ML-r2SCAN gives amorphous SiO2/HfO2 with an oxide layer of 50% Po and 50% Ta (remark: a learned potential made the glass; this method failed a lab check; the HfO2 is largely crystalline) a change in threshold voltage of -0.803 V. ML-r²SCAN with hybrid band edges predicts that amorphous Sc1O1.09P0.27 on InAlAs2 (remark: a learned potential made the glass; this method failed a lab check) has a conduction band offset (barrier for electrons) of 1.48 eV.